Learned estimates of DFT results for real and hypothetical materials (not first-principles results).

| Compound | Space group | Functional | K0 [GPa] |
|---|---|---|---|
| Rb6Ca2Ge3F22 | P63mc, hexagonal | ML-DFT-r2SCAN | 33.7 |
| La2Ta2SnO5 | Pnma, orthorhombic | ML-DFT-r2SCAN | 144 |